Estimates from a network trained on simulations (not simulated directly).

| Compound | Space group | Theory | Electronic permittivity by r2SCAN |
|---|---|---|---|
| cubic Hg4Ga2Se6IBr | P2_13, cubic | ML-r2SCAN | 6.8 |